# Values estimated by a neural network for real and hypothetical materials (not first-principles results)

## NaMgFeF6 (P321)
ML-r2SCAN+U results
remark: without LO-TO splitting
highest zone-center phonon frequency: 574 cm⁻¹

## Li3GdYB5O12 (P212121, No. 19)
ML-r2SCAN meta-GGA results
remark: without LO-TO splitting
highest zone-center phonon frequency: 1509 cm⁻¹